At the ML-r²SCAN level, CaMg2Ag3 (P4/mmm, No. 123) shows a −Re(ε)/Im(ε) at a wavelength of 633 nm of 1.74.
According to ML-r²SCAN, Mg3MnAg (Cmcm) has a −Re(ε)/Im(ε) at a wavelength of 633 nm of 0.85.
According to ML-r²SCAN, YAgGa6 (P4/mmm, No. 123) has a −Re(ε)/Im(ε) at a wavelength of 633 nm of 0.17.
At the ML-r²SCAN level, Sr6InGe2 (Immm, No. 71) shows a −Re(ε)/Im(ε) at a wavelength of 633 nm of 0.06.
At the ML-r²SCAN level, CuSe (F-43m) shows a −Re(ε)/Im(ε) at a wavelength of 633 nm of 4.94.
According to ML-r²SCAN, Ir2AuZn4 (Cmmm, No. 65) has a −Re(ε)/Im(ε) at a wavelength of 633 nm of 0.21.
At the ML-r²SCAN+rVV10 level, CuMnBi (R-3m, No. 166) shows a −Re(ε)/Im(ε) at a wavelength of 633 nm of 0.10.
According to ML-r²SCAN, BaSc3Zn2 (P4/mmm) has a −Re(ε)/Im(ε) at a wavelength of 633 nm of 0.19.
According to ML-r²SCAN, Mg10Sc12In11Co3Sn12 (Cmm2, No. 35) has a −Re(ε)/Im(ε) at a wavelength of 633 nm of 0.04.
According to ML-r²SCAN, BaCu2Ge6Ir2 (Ibam, No. 72) has a −Re(ε)/Im(ε) at a wavelength of 633 nm of 0.01.
According to ML-r²SCAN, LiMg3Zn3Co3Pd4 (I-4m2) has a −Re(ε)/Im(ε) at a wavelength of 633 nm of 0.60.
According to ML-r²SCAN, MgNi6Ta3P (P4/nmm, No. 129) has a −Re(ε)/Im(ε) at a wavelength of 633 nm of 0.09.
According to ML-r²SCAN, CaYb2Pt10Au3 (I4/mmm, No. 139) has a −Re(ε)/Im(ε) at a wavelength of 633 nm of 0.25.
According to ML-r²SCAN, MgNbNi4 (F-43m) has a −Re(ε)/Im(ε) at a wavelength of 633 nm of 0.20.
At the ML-r²SCAN level, Ta6Mo7 (R-3m, No. 166) shows a −Re(ε)/Im(ε) at a wavelength of 633 nm of 0.01.
At the ML-r²SCAN level, SrLa3Co (Pm-3m) shows a −Re(ε)/Im(ε) at a wavelength of 633 nm of 0.15.